Machine-learning estimates, not calculations

Sr(001) on NaTaO3(001) (orthorhombic perovskite structure); ML-predicted r2SCAN+rVV10 (remark: this method failed a lab check: a work of adhesion's change between two substrates); work of separation (WoS): 1.1 J/m^2